Estimated by a model fitted to DFT

## Fm-3m Fe3Si(110) on Fm-3m BaO(100)
surrogate r²SCAN+rVV10 results
remark: this method failed a lab check: work of separation
work of separation: 1.27 J/m²

## LaRh₂(111) (Fd-3m)/Te₂O₅(100) (P2₁)
surrogate r²SCAN+rVV10 results
remark: this method failed a lab check: work of separation
work of separation: 3.82 J/m²

## Hf₂Te(100) (C2/m)/TiTe₂(0001) (P-3m1)
surrogate r²SCAN+rVV10 results
work of separation: 1.01 J/m²

## CuSe₂(010) (Pnnm)/Ta₆S(001) (C2/c)
surrogate r²SCAN+rVV10 results
work of separation: 4.22 J/m²

## TaN(10-11) (P-6m2)/Pt₃Ge₂(001) (Pnma)
surrogate r²SCAN+rVV10 results
work of separation: 3.44 J/m²

## InBi(001) (P4/nmm)/NbAu₂(10-11) (P6/mmm)
surrogate r²SCAN+rVV10 results
work of separation: 1.48 J/m²

## Mg(0001) on NaF(110) (rock salt structure)
surrogate r²SCAN+rVV10 results
remark: this method failed a lab check: a work of adhesion's change between two substrates
work of separation: 0.51 J/m²

## Mg(10-11) (P6₃/mmc)/Na₂PtO₂(001) (Immm)
surrogate r²SCAN+rVV10 results
remark: this method failed a lab check: work of separation
work of separation: 0.81 J/m²